Learned estimates of DFT results for known or invented materials (not calculations)

## SnC2O4 (C2/c, No. 15)
ML-r²SCAN+rVV10 results
total magnetic moment per atom: 0.000 μB/atom

## Lu2Si2O7(103) surface (P2_1/m, No. 11)
ML-DFT-r2SCAN results
estimated surface gap: 4.50 eV

## MnPS4 (P-1, No. 2)
ML-r²SCAN+rVV10 results
spin-wave bandwidth: 20.9 meV

## ThRh3Sn2 (P6mm)
ML-DFT-r2SCAN results
best-axis ρλ: 11.2 ×10⁻¹⁶ Ω m²

## In0.0625Al0.3125Ga0.625P/Cd0.0625Mg0.9375S heterojunction (substrate: GaAs(001))
ML-HSE06 + spin-orbit coupling results
estimated band gap of the second layer: 4.22 eV

## Ni2Pd4Pt3 (Cmmm, No. 65)
ML-DFT-r2SCAN results
imaginary permittivity ε″ at 633 nm: 21.2

## HNiRhZn (F-43m, No. 216)
ML-DFT-r2SCAN results
longitudinal wave speed cL: 5.49 km s⁻¹

## YGe3 (Amm2, No. 38)
ML-DFT-r2SCAN results
DOS at EF: 0.281 per eV per atom

## Ra2Sr2NiMoO8 (P1, No. 1)
ML-r²SCAN+U results
estimated change in band gap per unit volumetric strain: 3.45 eV

## Rb2HfCl6 (Fm-3m), Hf vacancy, in the growth that favours it most
ML-r²SCAN+rVV10 with HSE06 band edges results
remark: further charges may be stable
charge-state -1 formation energy (EF at the VB maximum): 6.73 eV

## BaB2Te4 (P4/nbm, No. 125)
ML-r²SCAN+rVV10 results
energy separation between the two highest valence bands: 0.005 eV

## PrZn2Al2 (I4/mmm, No. 139)
ML-DFT-r2SCAN results
spectral width of the hyperbolic regime: 0.000 eV

## SnRe2O8 (P-3m1, No. 164)
ML-r²SCAN+U+rVV10 shifted to the HSE06 gap results
refractive index perpendicular to the c axis at 589 nm: 2.17

## Hf6Sn2Ga (R3m, No. 160)
ML-DFT-r2SCAN results
elastic modulus c13: 68 GPa

## Sr2GeO4 (Pbca, No. 61)
ML-DFT-r2SCAN results
F_vib(200 K): 43.6 meV per atom

## Sc4Pd2Os (R-3m, No. 166)
ML-DFT-r2SCAN results
σ_abs/V for a small spherical nanoparticle in water at λ = 400–700 nm: 18.6 μm²/μm³

## Sc2AlIr2 (Immm, No. 71)
ML-DFT-r2SCAN results
optical reflectivity R at 550 nm: 42.7 %

## HgMgSnSe4 (Imma, No. 74)
ML-r²SCAN+rVV10 results
theoretical density: 6.12 g/cm3

## ScRu2GaC (P-1, No. 2)
ML-DFT-r2SCAN results
electronic density of states at the Fermi level N(EF): 0.442 per eV per atom

## Fm-3m SrSe(100) on R-3m B(10-11)
ML-r²SCAN+rVV10 results
interface dipole barrier: -2.18 eV

## Ru3GaGe2 (P4/mmm, No. 123)
ML-DFT-r2SCAN results
Debye temperature θD: 371 K

## Al10InNi9Sn (P4/mmm, No. 123)
ML-DFT-r2SCAN results
absorptive part ε2 of the interband dielectric function averaged from 800 to 2500 nm: 23.7

## Ra2AgBS2F2 (P-4m2, No. 115)
ML-DFT-r2SCAN results
r2SCAN band gap without spin-orbit coupling: 1.80 eV

## TlMoO4F (C2/m, No. 12)
ML-DFT-r2SCAN results
polaron binding energy E_pol (electron): 200 meV

## Al5Ir (P4/mmm, No. 123)
ML-DFT-r2SCAN results
ρλ product along the least favorable axis: 16.1 ×10⁻¹⁶ Ω m²

## YTlSe2 (R-3m, No. 166)
ML-r²SCAN+rVV10 results
energy separation between the two highest valence bands: 1.142 eV

## BaGeN2 (Cmce, No. 64)
ML-r²SCAN shifted to the HSE06 gap results
n(589 nm): 2.33

## AlMnRh2 (Fm-3m, No. 225)
ML-DFT-r2SCAN results
interband part of Im ε(ω) at a photon energy of 1.5 eV: 24.0

## Hf5TiN6 (C2/m)
ML-DFT-r2SCAN results
first (lowest) plasmon energy: 3.1 eV

## Na6La4Cr2Sn3O18 (C2, No. 5)
ML-r²SCANh, of the electrons alone, at long wavelengths results
birefringence: 0.082

## ordered In0.75Ga0.25Pa3N6 (Cm, No. 8)
ML-DFT-r2SCAN results
bulk-to-shear modulus ratio: 2.51

## La2AgAu6Mg (C2/m, No. 12)
ML-DFT-r2SCAN results
σ_abs/V for a small spherical nanoparticle in water at λ = 400–700 nm: 26.5 μm²/μm³